Neural-network predictions for materials that may not exist (not first-principles results):

At the ML-r²SCAN+rVV10 level, SbSeS glass (atomic ratio Sb:Se:S = 58:6:36) (remark: a learned potential made the glass) shows a formation energy per atom of -0.08 eV atom⁻¹.
According to ML-DFT (r2SCAN), ZrP glass (remark: a learned potential made the glass) has a formation energy per atom of -1.17 eV atom⁻¹.